About these data: all values are estimated by a machine-learned model of the named method and are neither calculated nor measured. Some random noise has been added.

Next is an interface between Ni2Si (Co2Si type) and Ge(001) containing an extra H atom between lattice sites (remark: an idealized interface), where ML-estimated r2SCAN puts the interface segregation energy at -1.38 eV.
The energy of segregation (dopant at the optimal interface site minus dopant in the semiconductor) that ML-estimated r2SCAN assigns to Sn occupying one Si site at the CuTe (relaxed from COD 1526237)/Si(110) interface (remark: an idealized interface) is about -0.5 eV.
Question: For substitutional Bi placed at the WC-on-Ge(111) interface (remark: an idealized interface), what is the bulk-to-interface segregation energy in ML-estimated r2SCAN? Answer: -0.4 eV.
The ML-estimated r2SCAN number for the bulk-to-interface segregation energy of the GdSi2/Ge(001) heterointerface hosting a single vanadium interstitial (remark: an idealized interface) is -3.28 eV.
ML-estimated r2SCAN | substitutional B on the Si site at the Fe3Si/Si(111) interface (remark: an idealized interface) | minimum segregation energy (interface minus semiconductor interior, at the most favourable site) | about -0.1 eV
Estimated dopant segregation energy for a single Nb interstitial at an interface site in the YCu5/Si(110) stack (remark: an idealized interface) (ML-estimated r2SCAN): -1.7 eV.
